Estimated by a model fitted to DFT

zinc-blende InP, F on P's site next to interstitial Co by estimated HSE06 (remark: shallow levels aren't counted) -> ε(+3/+1) referenced to the valence band edge 0.38 eV
m-HfO2, P on Hf's site next to W on Hf's site by estimated HSE06 (remark: shallow levels aren't counted) -> location of ε(-1/-2) above the valence band edge 4.93 eV
α-GaN, W in place of one Ga atom paired with a F_i interstitial by ML-predicted HSE06 (remark: shallow levels aren't counted) -> ε(+2/+1) above the valence band maximum 1.62 eV
tetragonal SrTiO3 (I4/mcm), Fe on Ti's site next to Na on Sr's site by estimated HSE06 (remark: shallow levels aren't counted) -> position of the -2/-3 level above the VBM 3.21 eV